# Neural-network predictions

With ML-HSE06 + SOC, we obtain for the interface of InAs with In$_{0.0625}$Al$_{0.25}$Ga$_{0.6875}$P on GaAs(001) (remark: this method failed a lab check) a conduction-band offset (In$_{0.0625}$Al$_{0.25}$Ga$_{0.6875}$P minus InAs) of 0.7 eV.